ML estimates for known or invented materials (not simulated directly).

Within ML-HSE06, Cs6Ga4PtSe10 [P21, monoclinic] is found to have an estimated energy gap of 2.75 eV.

Within ML-r2SCAN+rVV10, AgAu14Mg [P4/mmm, tetragonal] is found to have a shear modulus of 23.1 GPa.

amorphous Zn48Sn33Ta19 oxide was studied in ML-r2SCAN+rVV10 (remark: a learned potential made the glass), where its formation energy E_f equals -2.01 eV per atom.

Within ML-r2SCAN, a neutral vacancy on the Zn sublattice (VZn) in HfMnSe4Te2Zn3 [P-43m, cubic] (Zn-rich limit) is found to have a defect formation energy of 2.53 eV.

FeIr6Ti5 [Immm, orthorhombic] was studied in ML-r2SCAN, where its ω_p equals 3.33 eV.

AsN2V2Zn [P2/m, monoclinic] was studied in ML-r2SCAN (remark: without LO-TO splitting), where its highest optical phonon frequency at Γ equals 677 cm^-1.

Within ML-r2SCAN, a (10-12)-oriented PdRh2Ti surface [P63/mmc, hexagonal] is found to have a work function of 4.51 eV.

Within ML-r2SCAN+rVV10, Rh2Sb [I4/mmm, tetragonal] is found to have a mean linear CTE at 300 K of 9.1 ppm/°C.

Within ML-r2SCAN, La4RhRu2 [Fdd2, orthorhombic] is found to have a shear modulus of 15.9 GPa.

Cd2OSe [I-42d] was studied in ML-r2SCAN, where its high-frequency dielectric constant equals 7.48.

An isolated As impurity in Zr [Im-3m, cubic] was studied in ML-r2SCAN, where its solution energy E_sol (elemental solute reference) equals -1.64 eV.

Within ML-r2SCAN+D3, a-Ge0.21Te0.79 (remark: a learned potential made the glass) is found to have an energy of formation of 0.08 eV per atom.